amorphous 46.7TiO2–17.3Sc2O3–16Ta2O5–20BaO (mol%) by ML-DFT (r2SCAN) (remark: a learned potential made the glass) => static dielectric constant 20.5
spinel-type MgAl2O4(001)/Cu3Au(111) interface by ML-r2SCAN+rVV10 with HSE06 band edges => n-SBH 3.50 eV
La5YCo3 (Cm, monoclinic), (201) surface plane by ML-DFT (r2SCAN) => E_surf 0.64 J m⁻²
Cr3Ge (Pm-3n) by ML-DFT (r2SCAN) => compression modulus 88 GPa
amorphous As62Sb7S31 by ML-r2SCAN+rVV10 (remark: a learned potential made the glass) => elastic modulus 21.3 GPa
BaTlCu3Se7 (P-1) by ML-DD-r2SCANH with spin-orbit coupling => predicted energy gap 0.91 eV
Ta4BC3 (Cmcm, orthorhombic) by ML-DFT (r2SCAN) => electron-phonon resistivity at 300 K 31.6 micro-ohm cm
FePtN2 (Pna2_1, orthorhombic) by ML-hybrid DFT (HSE06) => predicted energy gap 0.00 eV
GdHgPO4 (P-1, triclinic) by ML-DFT (r2SCAN) => effective mass (holes) 1.06 m_e
amorphous Al29Ga22Se34S15 by ML-DFT (r2SCAN) (remark: a learned potential made the glass) => static dielectric constant 11.1
amorphous 52.7Nb2O5–47.3SiO2 (mol%) by ML-DFT (r2SCAN) (remark: a learned potential made the glass) => static dielectric constant 13.8
LiScSnSeS2 (Cmcm) by ML-DFT (r2SCAN) => effective mass (holes) 0.56 m_e
Pt21Ag2B6 (Fm-3m, cubic) by ML-DFT (r2SCAN) => orientation-averaged linear expansion coefficient α(300 K) 9.7 ppm/°C
NO(AsO4) (Pnma), As and N on each other's sites, charge: 0 by ML-DFT (r2SCAN) => formation energy of a close antisite pair 3.04 eV
BaFe2GeSe6 (P4/mbm, tetragonal) by ML-DFT (r2SCAN) (remark: without LO-TO splitting) => highest-frequency Γ mode without LO–TO splitting 325 1/cm
amorphous 71.7TiO2–8.7Ta2O5–12.7ZrO2–6.9Sc2O3 (mol%) by ML-DFT (r2SCAN) (remark: a learned potential made the glass) => static dielectric constant 26.7